Answer: the room-temperature ML-estimated rigidity modulus of SiC1.017B0.0037Ta0.0112 is 210 GPa.

The standard ML-estimated modulus of rigidity of BaHo2Al2O7 is 100 GPa.